According to ML-r2SCAN and r2SCAN+rVV10, Ca4Te3Se (P-43m) has a linear birefringence of 0.000.
At the ML-r2SCAN+rVV10 and r2SCAN level, AcAsSe3 (Cmc21) shows an electron polaron mass of 0.48 mₑ.
According to ML-r2SCAN meta-GGA, Mn2Fe3MoAs6 (Pnma, No. 62) has a stiffness matrix element C33 of 180 GPa.
At the ML-r2SCAN meta-GGA level, Ca2Ru5B4 (Fmmm, No. 69) shows an intensity reflection coefficient at 650 nm of 47.7 %.